# Surrogate-model predictions for materials that may not exist (not simulated directly)

crystal & symmetry & case & method & remark & result \\
\hline
amorphous Bi65Si23Al12 oxide & - & - & ML-r2SCAN+rVV10 & a learned potential made the glass & Young modulus 54 GPa \\
GaCu & P4/nmm & - & ML-r2SCAN, quasi-harmonic to first order & - & r2SCAN-calculated average linear thermal expansivity at room temperature 19.2 ppm/°C \\
(100)-oriented Hf$_4$GeP surface & P4/mcc & - & ML-r2SCAN meta-GGA & - & work function φ 3.96 eV \\
CaInNi16 & I4/mmm & - & ML-r2SCAN, quasi-harmonic to first order & - & r2SCAN-calculated average linear thermal expansivity at room temperature 12.2 ppm/°C \\
CdYPSe & R3m & interstitial Se diffusion, path: the easiest & ML-HSE06 on a learned potential's paths & - & activation barrier for hopping 0.56 eV \\
ZnSiO3 & Pm-3m & - & ML-r2SCAN meta-GGA & - & conduction-band effective mass 0.31 m0 \\
CsSr$_4$TmW$_2$O$_{12}$ & R$\bar{3}$m & - & ML-r2SCAN meta-GGA & - & ε(0) 26.5 \\
AgSn$_3$ & I4/mmm & - & ML-r2SCAN meta-GGA & - & K$_0$ 58 GPa \\
Sr$_2$Mn$_2$As$_2$O & C2/m & - & ML-r2SCAN meta-GGA & - & conduction-band effective mass 0.65 m0 \\
InZn on amorphous Al2O3 & - & - & ML-r2SCAN meta-GGA & a learned potential made the glass; this method failed a lab check & Φ$_m$,eff 3.86 eV \\
RbTaTeO6 & P-31c & - & ML-r2SCAN, quasi-harmonic to first order & - & r2SCAN-calculated average linear thermal expansivity at room temperature 10.5 ppm/°C \\
amorphous 63SiO$_2$-26.7Al$_2$O$_3$-10.3Y$_2$O$_3$ (mol%) & - & - & ML-r2SCAN meta-GGA & a learned potential made the glass & ΔE$_f$ -3.12 eV/atom \\